Calculated results with some random noise added

monoclinic HfO2, one Si atom in place of a host Hf atom adjacent to the N_O substitutional defect by approximate HSE06 => energy gain upon N_O(-1) + Si_Hf(0) → N_O–Si_Hf(-1) 0.82 eV
α-Al2O3, Y at a site normally held by Al directly beside substitutional Ge on the Al site by approximate HSE06 => binding energy when E_F lies at mid-gap 0 eV